Approximate values from a learned model for known or invented materials (not first-principles results)

compound & theory & remark & work of separation per unit area [J m⁻²] \\
\hline
Pm-3m PrB$_6$(111) covered by P4/nmm SnO(001) & ML-r2SCAN+rVV10 & this method failed a lab check & 0.57 \\
Fm-3m YH2(111) on Fd-3m Mg2GeO4(110) & ML-r2SCAN+rVV10 & this method failed a lab check & 2.27 \\
Fm-3m RbI(100) on F-43m InP(110) & ML-r2SCAN+rVV10 & this method failed a lab check & 0.25 \\
Pm-3m MgPd(100) on P-6m2 WC(10-10) & ML-r2SCAN+rVV10 & this method failed a lab check & 3.62 \\
P2$_1$3 MnSi(100) covered by P6/mmm BaAg$_5$(10-10) & ML-r2SCAN+rVV10 & this method failed a lab check & 1.91 \\
I-42m Zr$_3$GeO$_8$(001) covered by Ccce AuSn$_4$(010) & ML-r2SCAN+rVV10 & this method failed a lab check & 0.46 \\
P6$_3$/mmc MnSb(10-10) covered by P-6m2 WC(10-10), coincidence cell 2 & ML-r2SCAN+rVV10 & this method failed a lab check & 1.87 \\
P4$_2$/nmc ZrO$_2$(101) covered by P2$_1$/c SrNb$_2$O$_6$(010) & ML-r2SCAN+rVV10 & this method failed a lab check & 1.56 \\
Fm-3m CaSe(100) covered by Fm-3m Li$_2$Se(111) & ML-r2SCAN+rVV10 & this method failed a lab check & 0.54 \\
Pnnm PtO$_2$(010) covered by P6$_3$/mmc WB$_2$(0001) & ML-r2SCAN+rVV10 & this method failed a lab check & 5.43 \\
F-43m SiC(110) covered by R-3m Bi$_3$Se$_4$(0001) & ML-r2SCAN+rVV10 & this method failed a lab check & 1.23 \\
P-1 Bi4O7(010) on Fm-3m Ac(111) & ML-r2SCAN+rVV10 & this method failed a lab check & 4.26 \\
R-3c AlF$_3$(01-12) covered by Pm-3m FeNi$_3$(111) & ML-r2SCAN+rVV10 & this method failed a lab check & 0.45 \\
C2/m Ga$_2$O$_3$(100) covered by I4/mmm KrF$_2$(112) & ML-r2SCAN+rVV10 & this method failed a lab check & 0.38 \\
C2/c CaAl4O7(100) on Cmc21 Rb2Se3(010) & ML-r2SCAN+rVV10 & this method failed a lab check & 0.65 \\
Fm-3m CsH(111) covered by P6$_3$mc AlN(11-20) & ML-r2SCAN+rVV10 & this method failed a lab check & 0.42 \\
I-42d SiO$_2$(110) covered by R-3 Zn$_2$SiO$_4$(21-31) & ML-r2SCAN+rVV10 & this method failed a lab check & 2.33 \\
P6$_3$/mmc WSe$_2$(0001) covered by Im-3m Fe(110) & ML-r2SCAN+rVV10 & this method failed a lab check & 1.12 \\
R3m MoS$_2$(0001) covered by Fm-3m Pt(111) & ML-r2SCAN+rVV10 & this method failed a lab check & 1.16 \\
Pnma YCrO3(100) on P-3m1 HfS2(0001), fit 2 & ML-r2SCAN+rVV10 & this method failed a lab check & 0.46 \\
Pm-3m SrTiO$_3$(110) covered by P6/mmm YB$_2$(10-10) & ML-r2SCAN+rVV10 & this method failed a lab check & 2.29 \\
P63/mmc AuSn(10-10) on P-1 HfZrO4(001) [baddeleyite (001)] & ML-r2SCAN+rVV10 & this method failed a lab check & 0.58 \\
Pm-3m SrMg(100) on Fd-3m MgAl2O4(100) & ML-r2SCAN+rVV10 & this method failed a lab check & 2.25 \\
Pm-3m NdZn(111) covered by Pmn2$_1$ Cu$_2$ZnSiS$_4$(010), coincidence cell 3 & ML-r2SCAN+rVV10 & this method failed a lab check & 1.76 \\
C2/c SrAl$_4$O$_7$(100) covered by Fm-3m ZrC(100) & ML-r2SCAN+rVV10 & this method failed a lab check & 0.85 \\
Im-3m Nb(100) on I-4 Cu2ZnSnS4(001), fit 2 & ML-r2SCAN+rVV10 & this method failed a lab check & 3.99 \\
P4$_2$/nmc HfO$_2$(100) covered by P-3m1 Sb$_2$Te(0001) & ML-r2SCAN+rVV10 & this method failed a lab check & 0.46 \\
Fm-3m KI(100) on I4/mmm Sm2O2Te(103) & ML-r2SCAN+rVV10 & this method failed a lab check & 0.49 \\
R-3m Sb$_2$Te$_2$Se(0001) covered by P-3m1 CaO$_2$H$_2$(0001) & ML-r2SCAN+rVV10 & this method failed a lab check & 0.23 \\
P6$_3$/mmc MoS$_2$(0001) covered by Fm-3m KBr(100) & ML-r2SCAN+rVV10 & this method failed a lab check & 0.23 \\
Imm2 Cu$_2$SnTe$_3$(101) covered by Fm-3m NbN(100) & ML-r2SCAN+rVV10 & this method failed a lab check & 1.13 \\
P-4m2 AlGaAs$_2$(100) [zincblende (110)] covered by I4$_1$/amd TiO$_2$(112), coincidence cell 2 & ML-r2SCAN+rVV10 & this method failed a lab check & 0.92 \\